Compound & Space group & Theory & Figure of merit ρλ along the optimal transport axis [×10⁻¹⁶ Ω m²] \\
\hline
La2YbGaSnSb3Pd6 & Cm, no. 8 & ML-DFT-r2SCAN & 15 \\
Ra2CuO2S & P4/mmm, no. 123 & ML-DFT-r2SCAN & 57 \\
La10Sc5Co12Ir3 & P4/mmm, no. 123 & ML-DFT-r2SCAN & 29 \\
LiNiCuZnSb2 & I2_12_12_1, no. 24 & ML-DFT-r2SCAN & 13 \\
YRhPt & Imma, no. 74 & ML-DFT-r2SCAN & 11 \\
Y7Sc4ReN12 & P3m1, no. 156 & ML-DFT-r2SCAN & 54 \\
Y2Zr8FeNiPb2C7 & R3m, no. 160 & ML-DFT-r2SCAN & 20 \\
LuHf2TiRu4 & R-3m & ML-DFT-r2SCAN & 16 \\
LaNi4Li8 & I4/mmm & ML-DFT-r2SCAN & 17 \\
Mg2In8Zr & P4/mmm, no. 123 & ML-DFT-r2SCAN & 13 \\
Mg6AgIn2 & P-62m, no. 189 & ML-DFT-r2SCAN & 12 \\
Ta2Ni3Zn & P4/mmm & ML-DFT-r2SCAN & 7 \\
ZrNbV14 & Cmmm & ML-DFT-r2SCAN & 6.2 \\
ZrAgZn & P4/nmm, no. 129 & ML-DFT-r2SCAN & 13 \\
Cu3Bi4 & C2/m, no. 12 & ML-DFT-r2SCAN & 10 \\
AlAu4Ge & P-1 & ML-DFT-r2SCAN & 13 \\
La2RhAuGa & P21/m & ML-DFT-r2SCAN & 16 \\
GdCu2Sn2 & P4/nmm, no. 129 & ML-DFT-r2SCAN & 16 \\
Pd5AuIn4 & P4/mmm & ML-DFT-r2SCAN & 10 \\
FeZr4S8 & C2/m, no. 12 & ML-DFT-r2SCAN & 25 \\
Mn3Mg & I4/mmm, no. 139 & ML-DFT-r2SCAN & 14 \\
V4ReTc3 & Pmmm & ML-DFT-r2SCAN & 9 \\
Ba8MoAu2Sn & P2/m, no. 10 & ML-DFT-r2SCAN & 50 \\
Sr2LaPd2 & Cm & ML-DFT-r2SCAN & 28 \\